# Learned estimates of DFT results for materials that may not exist (not calculations)

With ML-r²SCAN+rVV10, we obtain for NaBiTeS [R3m, No. 160] a mean electron mass of 0.24 m_e. With ML-r²SCAN+U, we obtain for MgScGaO4 [Imma] a mean electron mass of 0.4 m_e. Calculations on Ba₃Ca₂Ti₂N₆ [C2/c, No. 15] with ML-DFT (r2SCAN) yield a mean electron mass of 0.9 m_e. With ML-r²SCAN+U, we obtain for Li₂CuVO₄ [Pc, No. 7] a mean electron mass of 6 m_e. With ML-DFT (r2SCAN), we obtain for ZnCu2Mo3O9 [R3] a mean electron mass of 3 m_e. With ML-r²SCAN+U+rVV10, we obtain for Ni(NH3)2C2Cl4 [C2/c] a mean electron mass of 11 m_e. With ML-DFT (r2SCAN), we obtain for Ba₂GaF₇ [Pnma, No. 62] a mean electron mass of 0.6 m_e. With ML-DFT (r2SCAN), we obtain for BaRaNpCdO₆ [P2₁/c, No. 14] a mean electron mass of 14 m_e. Calculations on BaAlSbO [P6₃mc, No. 186] with ML-r²SCAN+rVV10, over all directions yield a mean electron mass of 0.3 m_e. Calculations on SrInAlTe₄ [P4/nbm, No. 125] with ML-r²SCAN+rVV10 yield a mean electron mass of 0.26 m_e. Calculations on PbSnPdF₆ [P312, No. 149] with ML-DFT (r2SCAN) yield a mean electron mass of 11 m_e. With ML-r²SCAN+rVV10, we obtain for C₁₂H₂₀N₂O₅ [P1̄, No. 2] a mean electron mass of 9 m_e. With ML-r²SCAN+rVV10, we obtain for Sr₃P₈Pb₃Se₁₂ [C2/m, No. 12] a mean electron mass of 0.8 m_e. With ML-r²SCAN+U+rVV10, we obtain for FrTl2VCl6 [R-3] a mean electron mass of 10 m_e. Calculations on La3Ti4Sb3O20 [P2/m] with ML-r²SCAN+rVV10 yield a mean electron mass of 1.4 m_e. Calculations on Cs₄PoO₅ [I4, No. 79] with ML-DFT (r2SCAN) yield a mean electron mass of 0.9 m_e.